| Compound | Functional | Barrier height Φ$_{Bn}$ [eV] |
|---|---|---|
| WO$_{3}$(−101) covered by Pt(001) | ML-r²SCAN+rVV10 with HSE06 band edges | 0.11 |
| MgO(110) covered by NiAl(110) | ML-r²SCAN+rVV10 with HSE06 band edges | 2.76 |
| LaAlO$_{3}$(11−20) covered by Al(001) | ML-r²SCAN+rVV10 with HSE06 band edges | 1.05 |
| Mo(110) on AlN(10−10) (wurtzite structure) | ML-r²SCAN+rVV10 with HSE06 band edges | 2.79 |
| KCl(001) covered by Sb(0001) | ML-r²SCAN+rVV10 with HSE06 band edges | 3.60 |
| CeO$_{2}$(111) covered by Pb(001) | ML-r²SCAN+rVV10 with HSE06 band edges | 0.85 |
| YVO$_{4}$(110) covered by CuAu(101) | ML-r²SCAN+rVV10 with HSE06 band edges | 0.45 |
| Co(0001) on In2O3(110) (bixbyite structure) | ML-r²SCAN+rVV10 with HSE06 band edges | -0.25 |
| PbWO$_{4}$(001) covered by K(110) | ML-r²SCAN+rVV10 with HSE06 band edges | 0.39 |
| NaTaO$_{3}$(010) covered by Sb(0001) | ML-r²SCAN+rVV10 with HSE06 band edges | 1.43 |
| K(110) on Sr-ended SrHfO3(010) (orthorhombic perovskite structure) | ML-r²SCAN+rVV10 with HSE06 band edges | 1.70 |
| CaTiO$_{3}$(100) covered by Ni(001) | ML-r²SCAN+rVV10 with HSE06 band edges | 0.25 |